Estimates from a network trained on simulations for materials that may not exist (not calculations):

| Crystal | Space group | Method | Resistivity at 300 K [μΩ cm] |
|---|---|---|---|
| Y4C3N | R-3m | ML-DFT (r2SCAN) | 48 |
| Ti3V3Sb2 | R32 | ML-DFT (r2SCAN) | 177 |
| TiSn2V2S6 | C2/m | ML-DFT (r2SCAN) | 139 |
| Ni3Te2 | R-3m | ML-DFT (r2SCAN) | 21 |
| Lu4SbTe3 | Pm-3m | ML-DFT (r2SCAN) | 35 |
| Ba2Pd2Mo | Fdd2 | ML-DFT (r2SCAN) | 116 |
| Ca3Pd4Bi8 | P4mm | ML-DFT (r2SCAN) | 64 |
| Ti7Si2Ge | Pmma | ML-PBEsol + SOC | 110 |